Estimates, from a fitted model

compound | ML-estimated band gap E_g [eV]
CrBrSe (space group #59) = 1.3
RbV4Ag11O16 = 2.1
Ba0.39Sr0.61TiO3 = 3.4
Zn0.75Ca0.25O = 3.5
Sr2Ni0.92Fe0.08OsO6 = 0.66
Cd2PBr0.05Cl0.95 = 2.1
Eu3TiO7 = 2.9
V2Sr2Se2O11 = 3.0
CaSbS2N = 1.9
RbCe2Br7 = 3.5
H0.18Li2.82N = 2.5
Cs2Al3AgS6 = 3.6
In1.31Ga0.69HgSe4 = 1.6
BaSb2P2O11 = 4.1
NaTa3(BiO3)4 = 3.4
SrCr3Cd2As5 = 0.38
LaIn3Te6 = 0.69
Cu2YNbO6 = 2.3
Ba2NdTaO6 = 4.4
Ca4GeAs4 = 1.1
Al1.9Y0.1O3 = 8.0
BiOCl0.24Br0.76 (space group #129) = 2.8
Y3W(ClO2)3 = 3.7
Ba0.95Ca0.05O = 4.2
KTa0.9Nb2.1Te2O12 = 3.6
LiGa2AgS4 (space group I-42d) = 3.1
Fe0.33RhS0.5O1.5 = 0.8
BaCaSnSe4 = 2.1
NiAs2C2S2 = 1.4
Gd2GeCl2 = 0.44
Cu2Mg0.76Zn0.24SnS4 (space group #82) = 1.6
NdSbSe2O = 0.9